Estimates, from a fitted model

# ML-estimated band gap energy [electron volts]; ML-estimated Debye temperature θ_D [K]; ML-estimated average atomic volume [Å^3]; ML-estimated melting temperature [K]; ML-estimated thermal conductivity [W/(m K)]
Zn5Y3Rb3TeSe10 = 2.18 207 27.6 1398 0.95
Ba2MgO3 = 4.97 329 17.70 1796 1.77
Zr2TbAsO8 = 5.17 494 12.13 2008 3.87
TaIrSi0.15Ge0.85 (F-43m) = 1.60 309 17.34 2096 8.1
Dy4Te2.1Se0.9S4 = 1.55 220 26.3 1667 1.37
Cs0.2Rb0.8InS2 = 3.23 189 30.0 1211 1.14
Ag2SiSb2 = 0.51 184 23.4 828 11.6
In2Ca3P4 = 1.48 322 24.1 1517 2.59